A fitted model's guesses (not first-principles results)

[ML-r2SCAN+rVV10] orthorhombic OsP2(101) grown on orthorhombic CuSbS2(001) (remark: this method failed a lab check): work per unit area to separate the interface into two free surfaces = 1.37 J m-2